Estimates, from a fitted model

For each compound: ML-estimated enthalpy of formation [eV/atom]; ML-estimated heat conductivity [W m⁻¹ K⁻¹]; ML-estimated θ_D [K]
PtSb3 -0.41, 5.4, 240
NaLiCO -1.20, 4.53, 410
HgTi2 -0.13, 21.3, 300
FeKSe2O8 -1.21, 2.76, 310
Se5Si24 (I-43m) -0.15, 7.5, 420
Sn2Ir7 -0.13, 13.5, 260
As3Pd2 -0.34, 12.7, 260
ZnLiClO -1.93, 3.53, 320
Ru3Y -0.13, 13.9, 270
AgGe2Br5 -0.60, 0.480, 140
Mg4Sb2O9 -2.50, 7.8, 600
Pt2Sn -0.45, 38.5, 220
PdP (Pbca, #61) -0.47, 10.1, 300
SeB3 -0.20, 34.0, 640
LiCuSe -0.80, 2.00, 300
Ho2B5F21 -3.49, 2.98, 300
LuFO -4.18, 5.7, 380
Cd17Gd2 (R-3m, #166) -0.18, 23.8, 200
Na4SiS4 -1.32, 1.30, 300
FeBrO (Pmmn) -1.25, 7.1, 240
ZnCo3 -0.07, 52, 380
K3TeO3N -1.32, 0.97, 230
CoN2 0.24, 40.2, 710
Sn2La -0.72, 11.8, 220
SrMgSi2O6 -3.33, 4.24, 590
K2CO2 -1.58, 1.92, 290
Tl2SeBr6 -0.54, 0.472, 120
NH4BrO4 (Pnma, #62) -0.30, 1.31, 230
Mg2.41Cr0.59O4 -2.70, 4.56, 620
BiDyO3 -2.53, 1.49, 290
W2MnO8 -2.06, 3.56, 340
GaReB -0.27, 26.6, 470